formula & space group & theory & result \\
\hline
Sn4OF6 & P212121 & ML-DFT-r2SCAN & maximum longitudinal piezoelectric voltage coefficient 66 mV m/N \\
CdBAsSe & R3m & ML-DFT-r2SCAN & polaron mass for holes 0.44 mₑ \\
AsO5Se & Pnma & ML-r2SCAN+U shifted to the HSE06 gap & birefringence value (Δn) at λ = 589 nm 0.41 \\
Cu2Fr7BrF16 & P-1 & ML-r2SCAN shifted to the HSE06 gap & optical birefringence (λ → ∞) 0.032 \\